Estimates from a network trained on simulations for known or invented materials (not calculations).

formula  symmetry  theory  predicted energy band gap [eV]
monoclinic Ag1 Se4 Si1  P2<sub>1</sub>/m, #11  ML-r2SCAN+rVV10  0.00